1. Al6 C1 In3 N11 Sr1 (P1): ML-r²SCAN mean electron mass 0.36 m_e
2. Cd2 Cl2 O3 Te1 (Pccn): ML-r2SCAN+rVV10 mean electron mass 1.66 m_e
3. CsTa4Br11 (Pmma): ML-r2SCAN+rVV10 mean electron mass 2.58 m_e
4. Cl8 Li2 Pb1 Tc1 (P-1): ML-r2SCAN+rVV10 mean electron mass 11.2 m_e
5. bismuth magnesium titanate (Bi2MgTiO6) (P1): ML-r²SCAN mean electron mass 0.70 m_e
6. HfVN3 (C2/c): ML-r²SCAN mean electron mass 1.45 m_e
7. Nd2NpO4As (P4/mmm): ML-r2SCAN+U mean electron mass 4.0 m_e
8. C17H18O3 (P-1): ML-r2SCAN+rVV10 mean electron mass 8.2 m_e